{"compound": "(041)-oriented BiMnCrO5 surface", "space_group": "Pbam", "method": "ML-r2SCAN meta-GGA", "surface formation energy [J m-2]": 0.9}
{"compound": "FePt(101)/BaAl2Te4(100) stack", "method": "ML-r2SCAN+rVV10 with HSE06 band edges", "remark": "this method failed a lab check", "ΦBn [eV]": 0.6}
{"compound": "amorphous Ge-Ti-Ta-O-N (cation ratio Ge:Ti:Ta = 42:36:22, N/(N+O) = 0.39)", "method": "an ML model of a learned potential", "density ρ [g cm⁻³]": 5.1}
{"compound": "sulfur in copper at 400 K", "method": "ML-r2SCAN meta-GGA", "grain boundary segregation free energy [eV]": -1.0}